Estimated by a model fitted to DFT

We ran ML-estimated r²SCAN+rVV10 on cubic Fe(110) on top of orthorhombic Nb2C(100) and found that its work of separation is 3.39 J/m².

When cubic Al(100) on top of rhombohedral HgIn(11-20) is calculated with ML-estimated r²SCAN+rVV10, the work of separation is 1.36 J/m².